formula & space group & theory & remark & ω_max(Γ) [cm-1] \\
\hline
Ba2ZnO2F2 & C2/m, monoclinic & ML-HSEsol & without LO-TO splitting & 637 \\
MgTiSiO5 & Cc, monoclinic & ML-HSE06 hybrid DFT & without LO-TO splitting & 1040 \\
Ag3BO3 & C2 & ML-r2SCAN meta-GGA & without LO-TO splitting & 1269 \\
LiTiOF3 & Ama2, orthorhombic & ML-r2SCANh & without LO-TO splitting & 830 \\
CsRb3Mo2O8 & Pmc2_1, orthorhombic & ML-r2SCAN meta-GGA & without LO-TO splitting & 919 \\
LiSc2AgS4 & Cm, monoclinic & ML-r2SCAN+rVV10 & without LO-TO splitting & 384 \\
LiAl(NbO4)(OH) & P-1, triclinic & ML-r2SCAN meta-GGA & without LO-TO splitting & 3544 \\
Li5Cu2Fe5O12 & C2, monoclinic & ML-r2SCAN+U & without LO-TO splitting & 626 \\
AgPd2O3 & P-3m1, trigonal & ML-r2SCAN meta-GGA & without LO-TO splitting & 576 \\
LiBrO3 & P21 & ML-r2SCAN+rVV10 & without LO-TO splitting & 865 \\
CaSc2O4 & Pnma, orthorhombic & ML-r2SCAN meta-GGA & without LO-TO splitting & 684 \\
Sc5Ti3Al15Ir & C2, monoclinic & ML-r2SCAN meta-GGA & without LO-TO splitting & 406 \\